MoSn₂O₆ in C2/m, monoclinic was studied in ML-r2SCAN+U, where its energy of formation equals -1.9 eV/atom.
glassy La₂₁As₄₁S₃₈ (at.%) was studied in ML-r2SCAN (remark: a learned potential made the glass), where its static dielectric constant equals 19.